Estimates, from a fitted model

Columns: ML-estimated volume per atom [Å³]; ML-estimated thermal conductivity λ [W m⁻¹ K⁻¹]; ML-estimated enthalpy of formation [eV per atom]; ML-estimated elastic modulus [GPa]
Al₂As₃H₁₂N₃O₁₂ = 9.59 1.56 -1.25 51
Lu3FeGaS7 = 20.2 1.49 -1.69 86
BaKBO3 = 15.91 1.74 -2.82 52
Sr3AlSi3PO13 = 13.23 1.59 -3.32 123
K₂LiTaO₄ = 15.70 1.30 -2.59 49.7
KC₈I₃N₆ = 21.9 2.33 0.40 12.6
Ba₃Si₂Ge₄ = 28.2 5.3 -0.57 65
BaTm₂Mo₄O₁₆ = 14.80 1.88 -2.64 74
ZnSnFeO4 = 11.59 5.1 -1.79 161
Mg₇RuO₃ = 13.70 12.6 -1.56 134
Li₂Nb₂S₅ (No. 63) = 17.48 2.55 -1.36 91
Cs₂Nd₂As₂Se₉ = 31.2 0.60 -1.12 27.2
ErYbPb = 28.8 5.2 -0.65 77
CeSi₄S = 19.29 4.48 -0.70 132
LuAg₂ = 20.1 75 -0.29 102
Y₂Zn₂GeO₇ = 12.54 3.56 -2.79 152
V₂SeO₈ (No. 62) = 12.73 3.17 -1.70 85
Ba₀.₂₆K₀.₇₄SbO₃ = 14.56 3.01 -2.04 157
Mg₆Cu₁₆Ge₇ = 14.26 44.1 -0.16 119
Li₆Si₂Zn = 15.61 9.0 -0.27 70
Zn₇Te₃ = 23.8 3.08 -0.29 48.8
Hf4FeC3 = 13.48 17.1 -0.90 297
LaCrI₄ = 37.3 0.73 -1.26 24.3
Ge₂Sm₃AlCo₂C = 18.55 2.42 -0.66 142